compound, symmetry, case, functional, remark, result
Ga4GeSb2Te, I-42m, As on Ge's site, ML-r2SCAN+rVV10 with HSE06 band edges, further charges may be stable, donor level (+1/0) above Ev 0.87 eV
tetragonal spinel CuRh2O4, -, -, ML-DFT-r2SCAN, without LO-TO splitting, highest-frequency Γ mode without LO–TO splitting 613 cm-1
amorphous B3Co92Ni5 alloy, -, -, ML-DFT-r2SCAN, a learned potential made the glass, formation energy E_f 0.10 eV/atom
amorphous Si60La25B15 oxynitride with 12% N, -, -, ML-r2SCAN+rVV10, a learned potential made the glass, formation energy E_f -2.88 eV/atom
C14H20O8, C2, -, ML-DFT-HSE06, -, estimated VBM–CBM gap 6.04 eV
Bi2MgHfO6(001) surface, Pm, from the bulk band edges, ML-DFT-r2SCAN, -, ionization potential (IP) 5.26 eV
cubic YNiSb(110) grown on tetragonal CdZnTe2(100) [zincblende (110)], -, -, ML-r2SCAN+rVV10 with HSE06 band edges, -, valence band offset of YNiSb with respect to CdZnTe2 1.05 eV
Cs2CuFeBr6, I4/mmm, -, ML-r2SCAN+U and HSE06, -, high-frequency dielectric constant 5.38
Au contact to InP(110), -, -, ML-DFT-r2SCAN, -, interfacial energy γ 0.47 J/m^2
a-Se52Si21Sr27, -, -, ML-r2SCAN+rVV10, a learned potential made the glass, formation energy E_f -1.19 eV/atom
K2Ag2Al, R-3m, -, ML-r2SCAN+rVV10, -, ΔEf -0.01 eV/atom
Ba2Ca3MgGaPd2, Immm, -, ML-DFT-r2SCAN, -, G 12.8 GPa